Surrogate-model predictions

Crystal, Case, Theory, "Energy lowering upon pairing, Al_Hf(-1) + O_i(0) → Al_Hf–O_i(-1) [eV]"
polar orthorhombic HfO2, Al at a site normally held by Hf immediately neighbouring an extra O atom between lattice sites, ML-estimated HSE06, 0.65